Estimates, from a fitted model

Columns: ML-estimated band gap [eV]; ML-estimated static dielectric constant; ML-estimated volume per atom [Å³/atom]
TlI5Se12O25: 2.64 11.3 18.11
Cs2Nb4O10.89Se0.11: 3.28 37.1 15.97
Gd4TiSe3.9S0.1O4: 0.34 28.1 19.49
NdVTe4: 0.20 16.4 29.0
Li3Fe2Se4: 0.75 14.3 19.93
BiOCl0.28Br0.72: 2.81 44.6 20.1
Sb3CuSiS7: 1.51 32.9 22.3
RbSe: 1.89 6.3 39.7
Sn0.95In0.04Ga0.04Te0.7S0.3: 0.51 77 29.8
Li2.88Na0.12AuO3 [#136]: 2.67 8.8 10.66
TeSe2N4O14: 3.76 6.7 14.14
K3.2Cs0.8I2O: 2.78 7.6 36.2
KScS2O6: 5.55 7.6 15.11
Sb2Mo0.97Pt0.03O6: 1.97 35.7 14.18
Mn2HgBi4Te8Se: 0.33 71 30.8
Cs3Re3S4Cl4: 1.79 8.0 29.8